Within ML-r²SCAN, non-crystalline Si24.1La11.7Ti1.9O48N14.3 (remark: a learned potential made the glass) is found to have a predicted E_g (with band tails) of 2.80 eV.
non-crystalline Si-Se-Te-Ga (41 at.% Se, 11 at.% Te and 6 at.% Ga, balance Si) was studied in ML-HSE (remark: a learned potential made the glass), where its predicted band gap (tail states excluded) equals 2.25 eV.
Within ML-HSE, amorphous Sb44Ge27As8Se21 (remark: a learned potential made the glass) is found to have a predicted band gap (tail states excluded) of 1.31 eV.
non-crystalline Si-Sr-O (cation ratio Si:Sr = 88:12) was studied in ML-HSE (remark: a learned potential made the glass), where its predicted E_g (with band tails) equals 5.53 eV.
Within ML-r²SCAN, non-crystalline lanthanum aluminum tantalum oxide (La0.38Al0.38Ta0.24O1.74) (remark: a learned potential made the glass) is found to have a predicted E_g (with band tails) of 4.18 eV.
non-crystalline strontium aluminum tantalum oxide (Sr0.59Al0.33Ta0.08O1.285) was studied in ML-r²SCAN (remark: a learned potential made the glass), where its predicted E_g (with band tails) equals 3.65 eV.
Within ML-HSE, non-crystalline Si26.8Y12.6O36.3N24.2 (remark: a learned potential made the glass) is found to have a predicted E_g (with band tails) of 4.42 eV.
Within ML-HSE, non-crystalline Se-Si (13 at.% Si, balance Se) (remark: a learned potential made the glass) is found to have a predicted band gap (tail states excluded) of 2.40 eV.
Within ML-r²SCAN, amorphous As90Y10 oxide (remark: a learned potential made the glass) is found to have a predicted E_g (with band tails) of 3.31 eV.
non-crystalline Te-Al-Ge (11 at.% Al and 11 at.% Ge, balance Te) was studied in ML-r2SCAN+D3 (remark: a learned potential made the glass), where its predicted band gap (tail states excluded) equals 0.97 eV.
Within ML-r2SCAN+D3, non-crystalline S-Sb-Ga-As (15 at.% Sb, 14 at.% Ga and 5 at.% As, balance S) (remark: a learned potential made the glass) is found to have a predicted band gap (tail states excluded) of 1.65 eV.
non-crystalline Si28.9Ta3.6La3.2O50.2N14.2 was studied in ML-HSE (remark: a learned potential made the glass), where its predicted E_g (with band tails) equals 3.99 eV.
non-crystalline Te-Ga-Se-Y (18 at.% Ga, 18 at.% Se and 9 at.% Y, balance Te) was studied in ML-r2SCAN+D3 (remark: a learned potential made the glass), where its predicted band gap (tail states excluded) equals 1.19 eV.
non-crystalline AsS4 was studied in ML-HSE (remark: a learned potential made the glass), where its predicted band gap (tail states excluded) equals 2.92 eV.
amorphous Si22Sb27Ga29S22 was studied in ML-r2SCAN+D3 (remark: a learned potential made the glass), where its predicted band gap (tail states excluded) equals 1.42 eV.
non-crystalline Te-Sb-Ga (24 at.% Sb and 10 at.% Ga, balance Te) was studied in ML-r2SCAN+D3 (remark: a learned potential made the glass), where its predicted band gap (tail states excluded) equals 0.98 eV.